{"compound": "Ru(Au) alloy at 850 K", "method": "ML-r2SCAN", "free energy of segregation to grain boundaries [eV]": -0.68}
{"compound": "LaGd4Pd2O10", "space_group": "P-6", "method": "ML-HSE06", "electronic permittivity": 5.38}
{"compound": "K4Zn12Si5Ge10O44", "space_group": "P1", "method": "ML-r2SCAN", "remark": "without LO-TO splitting", "top optical phonon [cm⁻¹]": 1035}
{"compound": "AlSnF5", "space_group": "C2/c", "method": "ML-HSE06", "electronic permittivity": 2.47}
{"compound": "C20H20In2O8", "space_group": "P-1", "method": "ML-r²SCAN+rVV10", "mean electron mass [electron masses]": 5.8}
{"compound": "ZnSiO3", "space_group": "P63/mmc", "method": "ML-r²SCAN0", "remark": "without LO-TO splitting", "top optical phonon [cm⁻¹]": 966}
{"compound": "Re4Ni3As12Pd3Rh2", "space_group": "P21/c", "system": "(101) surface", "method": "ML-r²SCAN+rVV10", "surface energy [J/m²]": 1.47}
{"compound": "H2GeS3", "space_group": "C2/m", "method": "ML-HSE06 with spin-orbit coupling", "estimated band gap [eV]": 2.75}
{"compound": "Gd7Cu16WO32", "space_group": "C2", "method": "ML-r²SCAN+U+rVV10", "energy of formation [eV per atom]": -1.84}
{"compound": "ScZrZnGa3Al10", "space_group": "P4mm", "method": "ML-r2SCAN", "resistivity at 300 K [μΩ cm]": 12.3}
{"compound": "CdAlAsSe", "space_group": "R3m", "system": "Li replacing Cd", "method": "ML-r²SCAN+rVV10 with HSE06 band edges", "remark": "further charges may be stable", "transition level above valence band (+1/0) [eV]": 0.10}
{"compound": "amorphous Al0.5Si0.3Mg0.11Ti0.09O1.64", "method": "ML-r2SCAN", "remark": "a learned potential made the glass", "estimated gap with tail states [eV]": 3.24}
{"compound": "Pb0.5Sr0.5TiO3/SrHfO3 heterojunction, coherently strained to (001)-oriented NdScO3", "method": "an ML model of a dielectric-dependent hybrid+SOC", "remark": "this method failed a lab check", "hole barrier from the first layer into the second [eV]": 1.46}
{"compound": "Ni8Sb2Mo2IrPd2", "space_group": "F-43m", "method": "ML-r2SCAN", "plasma frequency [eV]": 2.55}
{"compound": "SrAcCd3Se5", "space_group": "Fmm2", "method": "ML-r²SCAN+rVV10", "energy of formation [eV per atom]": -1.36}
{"compound": "Bi(0001) on Mo2C(101) (ζ-Fe2N type)", "method": "ML-r²SCAN+rVV10", "remark": "this method failed a lab check", "work of separation [J/m²]": 1.73}